Estimates, from a fitted model

For each compound: ML-estimated total thermal conductivity [W m⁻¹ K⁻¹]; ML-estimated energy of formation [eV per atom]
ZnNiF4, 4.2 -2.4
As15Na, 2.3 -0.04
Sc0.3Yb1.7Si2O7, 4.0 -3.5
Ho5In2P6, 2.9 -1.3
Fe0.95Ru0.05Sb, 3.3 -0.08
Hf2S7Tm2 (Fd-3m), 1.0 -2.0
AgInMg2S4, 1.8 -1.1
Bi2Cl3I6Li3, 0.37 -1.0
KLaZr2O6 (Pm-3m), 3.6 -3.6
I3N, 1.1 0.35
LaCuSe0.3S0.7O (P4mm), 1.9 -2.3
CoFe2H6O12V2 (Pbca), 2.4 -1.6
BaLa2SO7, 1.8 -3.1
Tb5Sn3P, 4.0 -1.0
InAs0.11P0.89, 18 -0.35
Y2Ge0.75Hf0.25S5, 1.2 -1.8